Values estimated by a neural network for known or invented materials (not simulated directly):

ML-DFT-r2SCAN predicts that Mn4CoCe3As4 in P-43m has a density of 6.93 g/cm³.
ML-DFT-r2SCAN predicts that MnCu₆Ir₂ in No. 2 has a density of 12.2 g/cm³.
ML-DFT-r2SCAN predicts that Ca3Rh in R3 has a density of 3.01 g/cm³.
ML-r2SCAN+U predicts that Li₁₂Ta₄Cu₃O₁₈ in No. 1 has a density of 5.73 g/cm³.
ML-DFT-r2SCAN predicts that Rb₃Sc₃TeSe₅ in No. 91 has a density of 4.14 g/cm³.
ML-r2SCAN+rVV10 predicts that Bi₃AuSe₂ in No. 119 has a density of 9.7 g/cm³.
ML-r2SCAN+rVV10 gives MgGe₂B₁₂ in No. 62 a density of 3.32 g/cm³.
ML-DFT-r2SCAN predicts that RbB₃Se₅ in No. 19 has a density of 3.74 g/cm³.
ML-revTPSS gives Ti₃Ge₄ in No. 63 a density of 6.43 g/cm³.
ML-DFT-r2SCAN predicts that Zn4RhIrSi2 in P-6m2 has a density of 8.78 g/cm³.
ML-DFT-r2SCAN gives KZnC12 in P6/mmm a density of 2.38 g/cm³.
ML-DFT-r2SCAN gives BaNd3O4SeCl in P4/nmm a density of 6.18 g/cm³.